Output of a DFT surrogate for possibly hypothetical materials (not first-principles results)

ML-r2SCAN run on tetragonal Zn3La7 in P-42m finished: universal anisotropy index = 0.39
ML-r2SCAN run on tetragonal ZnMgGe2P4 in I-4 finished: universal anisotropy index = 0.63
ML-r2SCAN run on orthorhombic Ag2IrLa3 in Cmmm finished: universal anisotropy index = 0.64
ML-r2SCAN run on AgTmSBr2 in Cmcm finished: universal anisotropy index = 1.78
ML-r²SCAN+rVV10 run on monoclinic BiY4Te2Se in P2/m finished: universal anisotropy index = 2.25
ML-r2SCAN run on tetragonal Sn3TaRh2Zr3 in P4mm finished: universal anisotropy index = 0.75
ML-r2SCAN run on monoclinic Ni6Sr4Ba2S3 in P2_1/c finished: universal anisotropy index = 0.42
ML-r²SCAN+rVV10 run on La8GeBi3S4 in R-3m finished: universal anisotropy index = 1.39
ML-r2SCAN run on monoclinic Al2SrF8 in C2/c finished: universal anisotropy index = 2.11
ML-r2SCAN run on Hf2O(PO4)2 in C2/m finished: universal anisotropy index = 1.72
ML-r2SCAN run on monoclinic Al2Nb2ZrBa3 in C2/m finished: universal anisotropy index = 2.51
ML-r2SCAN run on hexagonal BiRh in P6/mmm finished: universal anisotropy index = 0.224